{"compound": "CrTa4O12", "space_group": "C2/c, #15", "method": "ML-HSE06", "optical dielectric constant": 5.38}
{"compound": "AgBiSiS4", "space_group": "Imma, #74", "method": "ML-r2SCAN and r2SCAN+rVV10", "optical dielectric constant": 9.1}
{"compound": "MnI2", "space_group": "C2/m, #12", "method": "ML-HSE06", "optical dielectric constant": 4.57}
{"compound": "PdS2O5", "space_group": "C2/c, #15", "method": "ML-r2SCAN and r2SCAN+rVV10", "optical dielectric constant": 3.81}
{"compound": "BaPb3Se4", "space_group": "P-1, #2", "method": "ML-r²SCAN", "electronic part of the relative permittivity at the r²SCAN level": 10.3}
{"compound": "K2CdGeTeSeS2", "space_group": "Cm, #8", "method": "ML-r²SCAN", "optical dielectric constant": 4.85}
{"compound": "Na2Ca2(CO3)3", "space_group": "Amm2", "method": "ML-r²SCAN", "optical dielectric constant": 2.51}
{"compound": "Cs3NaMn2ZnCl12", "space_group": "Cm, #8", "method": "ML-r2SCAN+U and HSE06", "optical dielectric constant": 3.08}